Surrogate-model predictions

cubic GaAs, Hf on Ga's site next to Nb on Ga's site by ML-HSE06 (remark: shallow levels aren't counted) => transition level above valence band (+3/+2) 0.1 eV
cubic Y2O3 (Ia-3), P substituting for O beside Al in place of one Y atom by ML-predicted HSE06 (remark: shallow levels aren't counted) => ε(0/-1) − E_V 2.92 eV